ML estimates for known or invented materials (not calculations).

With ML-r2SCAN+rVV10, we obtain for dilute-limit Rh incorporation in elemental bismuth (Bi) (space group Cmce) a heat of solution from its element of 0.56 eV.
Calculations on dilute-limit Co incorporation in elemental phosphorus (P) (space group Cmce) with ML-r2SCAN+rVV10 yield a heat of solution from its element of 0.98 eV.
With ML-DFT-r2SCAN, we obtain for dilute-limit Mg incorporation in omega-hafnium metal a heat of solution from its element of 0.43 eV.
Calculations on dilute-limit Au incorporation in scandium (Sc) (space group P6/mmm) with ML-DFT-r2SCAN yield a heat of solution from its element of -1.40 eV.
With ML-DFT-r2SCAN, we obtain for a dilute Sn solute in Zn (space group Fm-3m) a heat of solution from its element of 0.84 eV.
Calculations on dilute-limit Y incorporation in elemental tin (Sn) (space group I41/amd) with ML-DFT-r2SCAN yield a heat of solution from its element of -1.18 eV.
Calculations on dilute-limit Cu incorporation in body-centered cubic elemental tantalum with ML-DFT-r2SCAN yield a heat of solution from its element of 0.69 eV.